Surrogate-model predictions

crystal & system & theory & binding energy (positive if they attract) (Fermi level at the valence band's top) [eV] \\
\hline
cassiterite (tin(IV) oxide) & $\mathrm{Sc_{Sn}}$-$\mathrm{Ga_{Sn}}$ associate & surrogate DFT-HSE06 & 0.53 \\